Task: estimate the ML-r²SCAN+rVV10 with HSE06 band edges result for Fm-3m TaC(100) on P63/mmc MoSe2(0001) (remark: this method failed a lab check).
Answer: n-SBH 0.30 eV

Q: What does an ML model of a dielectric-dependent hybrid with spin–orbit coupling give for the LaYO3–LaGa0.25Sc0.75O3 heterointerface on a (001) KTa0.75Sb0.25O3 substrate (remark: this method failed a lab check)?
A: The conduction band offset of LaGa0.25Sc0.75O3 with respect to LaYO3 is -0.45 eV.

Q: What does an ML model of the study of a defect (r²SCAN, against HSE06's band edges) give for Mg on Zn's site in Ca3Cu2Zn2P4 (P-3m1) (remark: further charges may be stable)?
A: The defect formation energy E_f (EF at midgap, most favorable chemical potentials) is 0.05 eV.

Task: estimate the ML-r2SCAN meta-GGA result for a neutral O vacancy defect (VO) in La2 O1 Sc1 Zn1 (P4/mmm) (oxygen-rich environment).
Answer: defect formation enthalpy ΔHf 6.89 eV